Values estimated by a neural network for possibly hypothetical materials (not calculations).

Compound, Symmetry, Functional, r²SCAN energy gap without spin-orbit interaction [eV]
triclinic NaMg4Zn3Au3C6N10, "P-1, #2", ML-r2SCAN meta-GGA, 1.95
monoclinic BaCaGe2O6, "C2/c, #15", ML-r2SCAN meta-GGA, 3.94
Pb2BeSi2O7, P42/mnm, ML-r2SCAN meta-GGA, 3.66
monoclinic N14H14Cl2Zr, "C2/c, #15", ML-r2SCAN meta-GGA, 3.72
monoclinic CuZrF6·4H2O, "P21/c, #14", ML-r2SCAN meta-GGA, 2.12
trigonal TlInThCl6, "P-31c, #163", ML-r2SCAN meta-GGA, 3.73
orthorhombic NaThF5, "Immm, #71", ML-r2SCAN meta-GGA, 7.28
orthorhombic K2NaTlP2, "C222, #21", ML-r2SCAN meta-GGA, 0.85
orthorhombic C3H10HgCl2N2S, "Pna21, #33", ML-r2SCAN meta-GGA, 3.42
monoclinic CsCO3, "P21/c, #14", ML-r2SCAN meta-GGA, 4.87
BaCuO2, C2/m, ML-r2SCAN meta-GGA, 1.30
triclinic Se24H36N2O6S2, "P-1, #2", ML-r2SCAN meta-GGA, 1.24
Y7Ag3Te9S, R3, ML-r2SCAN meta-GGA, 0.54
monoclinic La4N2Te3, "C2/m, #12", ML-r2SCAN meta-GGA, 1.13
orthorhombic Sc3In2Po5F5, "Pmmn, #59", ML-r2SCAN meta-GGA, 0.55
Ag2PbF6, P42/mnm, ML-r2SCAN meta-GGA, 0.62
Cs3SF, P4/mbm, ML-r2SCAN meta-GGA, 2.71
hexagonal Ba5(SbO4)3Br, "P63/m, #176", ML-r2SCAN meta-GGA, 3.96
Si3Ag10Ge2Se15, Cmc21, ML-r2SCAN meta-GGA, 0.75
monoclinic In2NpBr4F2, "P21/m, #11", ML-r2SCAN meta-GGA, 1.16
trigonal LiAgCeBr6, "P-31c, #163", ML-r2SCAN meta-GGA, 0.78
monoclinic KInMgS3, "P21/m, #11", ML-r2SCAN meta-GGA, 2.62
triclinic LiYTeS, "P-1, #2", ML-r2SCAN meta-GGA, 1.68
triclinic TlSrTeCl, "P1, #1", ML-r2SCAN meta-GGA, 2.14